formula & symmetry & theory & average interband dielectric loss factor ε″ over the 800–2500 nm band \\
\hline
Zr$_5$RuBi$_3$ & P6$_3$/mcm & ML-r²SCAN & 38.4 \\
Ba3Zn2Al4 & P2/c & ML-r²SCAN & 27.1 \\
Ba$_3$Ni$_4$Ge$_7$ & C2/m & ML-r²SCAN & 34.6 \\
SrTaN & C2/m & ML-r2SCAN+rVV10 & 16.7 \\
La2Mn2Co5Ir19 & P6/mmm & ML-r²SCAN & 73.5 \\
HfZr$_2$Pt$_2$ & P4/mbm & ML-r²SCAN & 48.7 \\
Li$_3$Al$_2$ & R$\bar{3}$m & ML-r²SCAN & 4.9 \\
Ca2Pd6Sn & P-3m1 & ML-r²SCAN & 32.4 \\